Surrogate-model predictions

With ML-HSE06, we obtain for C on N's site next to Fe on Al's site in wurtzite AlN [P63mc] an E_bind for (C_N-Fe_Al)⁺¹ formed from C_N⁺¹ + Fe_Al⁰ (positive means attraction) of 0.87 eV.
With ML-estimated HSE06, we obtain for the complex formed by iron at the titanium position and chlorine at the oxygen position in anatase TiO₂ (remark: shallow levels aren't counted) a (+7/+3) defect level above the top of the valence band of 0.77 eV.
With estimated HSE06, we obtain for C on Al's site next to Fe on Al's site in alpha-Al2O3 [R-3c] (remark: shallow levels aren't counted) a (-4/-5) defect level below the bottom of the conduction band of 0.81 eV.
With estimated HSE06, we obtain for the complex formed by manganese at an interstitial site and chromium at an interstitial site in diamond cubic Si [Fd3̄m, no. 227] an E_bind for Fermi level at the valence band maximum (positive means attraction) of -0.06 eV.
With estimated HSE06, we obtain for the complex formed by bromine at the arsenic position and an arsenic-on-gallium antisite in zinc-blende GaAs an E_bind for Fermi level at the valence band maximum (positive means attraction) of -0.42 eV.
Calculations on the complex formed by cobalt at an interstitial site and lanthanum at the strontium position in tetragonal TiSrO₃ with surrogate HSE06 (remark: shallow levels aren't counted) yield a (+3/+2) defect level below the bottom of the conduction band of 1.35 eV.
Calculations on the complex formed by iron at an interstitial site and magnesium at the cadmium position in zinc-blende CdTe [F4̄3m, no. 216] with ML-estimated HSE06 yield an E_bind for neutral pair from neutral constituents (positive means attraction) of 0.1 eV.
With ML-predicted r²SCAN, we obtain for oxygen-vacancy-assisted migration of oxygen-site carbon in α-quartz GeO₂ [P3₁21, no. 152] (charge state 0) a migration barrier of 3.04 eV.
Calculations on Zr migration by the interstitial mechanism in SnO2 [P42/mnm] (rutile, charge +2) with ML-predicted r²SCAN yield a migration barrier of 1.45 eV.
With surrogate HSE06, we obtain for the complex formed by chromium at an interstitial site and fluorine at the oxygen position in HfO₂ [Pca2₁, no. 29] (remark: shallow levels aren't counted) a (-2/-3) defect level above the top of the valence band of 5.5 eV.
Calculations on the complex formed by phosphorus at the oxygen position and indium at the silicon position in zircon (ZrSiO₄) with estimated HSE06 yield an E_bind for (In_Si-P_O)⁻² formed from In_Si⁻¹ + P_O⁻¹ (positive means attraction) of -0.25 eV.
With ML-HSE06, we obtain for the complex formed by hydrogen at an interstitial site and phosphorus at the zirconium position in monoclinic ZrO₂ (remark: shallow levels aren't counted) a (0/-2) defect level above the top of the valence band of 4.6 eV.
Calculations on the complex formed by yttrium at the molybdenum position and magnesium at the molybdenum position in 2H-MoS₂ with ML-estimated HSE06 yield an E_bind for Fermi level at the conduction band minimum (positive means attraction) of -1.48 eV.
With ML-HSE06, we obtain for the complex formed by titanium at the tungsten position and titanium at the tungsten position in 2H-WS₂ an E_bind for (Ti_W-Ti_W)⁻² formed from Ti_W⁻¹ + Ti_W⁻¹ (positive means attraction) of -0.16 eV.
Calculations on the complex formed by potassium at an interstitial site and beryllium at an interstitial site in 3C-SiC with ML-predicted HSE06 (remark: shallow levels aren't counted) yield a (+3/+1) defect level above the top of the valence band of 1.5 eV.
Calculations on the complex formed by yttrium at the gallium position and magnesium at the gallium position in wurtzite GaN [P6₃mc, no. 186] with surrogate HSE06 (remark: shallow levels aren't counted) yield a (0/-1) defect level above the top of the valence band of 0.21 eV.
Calculations on C on Ge's site next to interstitial Cl in diamond-cubic Ge [Fd-3m] with estimated HSE06 yield an E_bind for (C_Ge-Clᵢ)⁺¹ formed from C_Ge⁰ + Clᵢ⁺¹ (positive means attraction) of 0.5 eV.
With ML-predicted HSE06, we obtain for the complex formed by tin at the indium position and potassium at the zinc position in ZnGaInO₄ [P2/m, no. 10] (ordered arrangement of the alloy atoms) an E_bind for (K_Zn-Sn_In)⁺² formed from K_Zn⁺¹ + Sn_In⁺¹ (positive means attraction) of -0.06 eV.
With estimated HSE06, we obtain for the complex formed by lithium at an interstitial site and phosphorus at the indium position in c-In₂O₃ an E_bind for (P_In-Liᵢ)⁺¹ formed from P_In⁰ + Liᵢ⁺¹ (positive means attraction) of 0.6 eV.
With ML-HSE06, we obtain for the complex formed by potassium at an interstitial site and fluorine at an interstitial site in alpha-quartz SiO₂ [P3₂21, no. 154] (remark: shallow levels aren't counted) a (+1/0) defect level below the bottom of the conduction band of 6.85 eV.
With surrogate HSE06, we obtain for gallium-vacancy-assisted migration of gallium-site silicon in zinc-blende GaP [F4̄3m, no. 216] (charge state -2) a migration barrier of 2.6 eV.
With ML-estimated HSE06, we obtain for the complex formed by scandium at the lanthanum position and arsenic at the oxygen position in hexagonal La₂O₃ [P3̄m1, no. 164] an E_bind for Fermi level in the middle of the gap (positive means attraction) of 0.75 eV.
Calculations on the complex formed by scandium at the magnesium position and calcium at the magnesium position in periclase (MgO) with ML-predicted HSE06 yield an E_bind for (Ca_Mg-Sc_Mg)⁺¹ formed from Ca_Mg⁰ + Sc_Mg⁺¹ (positive means attraction) of -0.03 eV.
With surrogate HSE06, we obtain for the complex formed by fluorine at an interstitial site and lithium at the zinc position in B4 ZnO (remark: shallow levels aren't counted) a (0/-1) defect level above the top of the valence band of 0.95 eV.